Machine-learning estimates, not calculations

cubic BN, Sr on the B sublattice next to the F_N substitutional defect; ML-estimated HSE06 (remark: shallow levels aren't counted); E(+2/+1) − E_VBM: 0.05 eV
diamond cubic Si, Pt_Si-N_i pair; ML-HSE06 (remark: shallow levels aren't counted); energy of the 0/-1 transition above the valence band top: 0.69 eV
4H-SiC, F_Si-Ti_Si complex; ML-HSE06 (remark: shallow levels aren't counted); E(0/-1) − E_VBM: 2.05 eV
molybdenite (MoS2) (space group P63/mmc), 1NN complex of the V_Mo defect with the Ni interstitial; ML-HSE06 (remark: shallow levels aren't counted); transition level for -2/-3 relative to the VBM: 1.41 eV
zinc-blende ZnSe, nearest-neighbour configuration of the Ga-on-Zn substitution and the Br_Se substitutional defect; ML-predicted HSE06 (remark: shallow levels aren't counted); transition level above valence band (+2/0): 1.8 eV
monoclinic HfO2, interstitial lithium beside fluorine substituting for oxygen; ML-estimated HSE06 (remark: shallow levels aren't counted); energy of the 0/-2 transition above the valence band top: 5.61 eV
diamond, nearest-neighbor pair of interstitial F and substitutional S on the C sublattice; ML-estimated HSE06 (remark: shallow levels aren't counted); E(0/-1) − E_VBM: 4.56 eV
α-Al2O3 (space group R-3c), interstitial Cu next to interstitial Cu; ML-HSE06 (remark: shallow levels aren't counted); location of ε(0/-2) above the valence band edge: 7.74 eV
α-quartz SiO2, complex of a Li interstitial and an O atom at an interstitial site; surrogate HSE06 (remark: shallow levels aren't counted); 0/-1 level, VBM-referenced: 3.18 eV
beta-Ga2O3 (space group C2/m), single Cr interstitial next to an interstitial H atom; surrogate HSE06 (remark: shallow levels aren't counted); E(+3/+2) − E_VBM: 2.48 eV
CaF2 (space group Fm-3m), C interstitial beside substitutional O on the F sublattice; ML-estimated HSE06 (remark: shallow levels aren't counted); transition level above valence band (-1/-2): 7.13 eV
beta-Si3N4 (space group P63/m), S_N substitutional defect directly beside one O atom in place of a host N atom; ML-estimated HSE06 (remark: shallow levels aren't counted); thermodynamic +2/0 level above the valence band: 3.06 eV
hexagonal La2O3, Ga at a site normally held by La and a vacant O site side by side; surrogate HSE06 (remark: shallow levels aren't counted); thermodynamic charge transition level (+2/+1) from the valence band: 3.84 eV
tungstenite (WS2) (space group P63/mmc), extra, interstitial Li atom next to a W interstitial; surrogate HSE06 (remark: shallow levels aren't counted); +1/0 ionization level above the VBM: 0.85 eV
cubic AlAs, substitutional Fe on the Al site as a nearest neighbour of one Sc atom in place of a host Al atom; surrogate HSE06 (remark: shallow levels aren't counted); +1/0 thermodynamic level (from VBM): 0.06 eV
wurtzite GaN, complex of a single Y atom replacing Ga and P substituting for N at nearest-neighbour separation; ML-predicted HSE06 (remark: shallow levels aren't counted); transition level above valence band (+4/+1): 0.13 eV
SiGe, ordered as zinc blende (the real alloy is random), Bi replacing a Ge atom next to P at a Si site; estimated HSE06 (remark: shallow levels aren't counted); +1/0 level, VBM-referenced: 0.69 eV
monoclinic ZrO2, complex of indium at a zirconium site and tantalum on the zirconium site; estimated HSE06 (remark: shallow levels aren't counted); transition level above valence band (+2/+1): 0.28 eV
sinoite (Si2N2O), Mg_Si substitutional defect and the N monovacancy on neighbouring sites; ML-predicted HSE06 (remark: shallow levels aren't counted); E(0/-1) − E_VBM: 1.46 eV
c-In2O3, Ge_In substitution next to S in place of one O atom; surrogate HSE06 (remark: shallow levels aren't counted); E(+3/+1) − E_VBM: 1.32 eV
zinc-blende GaAs, substitutional Ca on the Ga sublattice next to Na replacing a Ga atom; ML-estimated HSE06 (remark: shallow levels aren't counted); E(-2/-3) − E_VBM: 0.75 eV
wurtzite AlN, Ga_Al-Si_N pair; ML-HSE06 (remark: shallow levels aren't counted); +2/+1 thermodynamic level (from VBM): 1.23 eV
rutile GeO2, Zr on Ge's site next to interstitial Mn; ML-HSE06 (remark: shallow levels aren't counted); E(+2/+1) − E_VBM: 2.39 eV
zinc-blende InP, antimony in place of one indium atom beside chlorine in place of one phosphorus atom; estimated HSE06 (remark: shallow levels aren't counted); +1/0 thermodynamic level (from VBM): 1.23 eV
zinc-blende BAs, interstitial Cr paired with Al substituting for B at nearest-neighbour distance; ML-estimated HSE06 (remark: shallow levels aren't counted); +1/0 thermodynamic level (from VBM): 1.2 eV
HfZrO4 (space group Pc), Ba on Zr's site next to Ca on Hf's site, an ordered alloy; estimated HSE06 (remark: shallow levels aren't counted); ε(0/-2) referenced to the valence band edge: 1.39 eV
InGaZnO4 (space group P2/m), substitutional Nb on the Ga site paired with the Na_Ga substitutional defect at nearest-neighbour distance, an ordered alloy; ML-predicted HSE06 (remark: shallow levels aren't counted); transition level above valence band (+2/+1): 0.09 eV
wurtzite ZnO, Be interstitial next to a Li_i interstitial; ML-predicted HSE06 (remark: shallow levels aren't counted); ε(+3/+1) − E_V: 2.35 eV